Estimates from a network trained on simulations:

formula, symmetry, theory, remark, result
monoclinic LaTiO3 (lanthanum titanium trioxide), "Cc, no. 9", ML-r²SCAN+U, without LO-TO splitting, highest optical phonon frequency at Γ 677 1/cm
hexagonal Ba3Sr3In2N2 (barium strontium indium nitride), "P6_3/mmc, no. 194", ML-r²SCAN+rVV10, -, G-modulus 17.3 GPa
cubic intermetallic ScHfCrRu, "F-43m, no. 216", ML-r²SCAN, -, Drude plasma frequency 3.45 eV
(103) orthorhombic Yb5Si4Ge6Pt5 surface, "Immm, no. 71", ML-r²SCAN, -, work function Φ 3.99 eV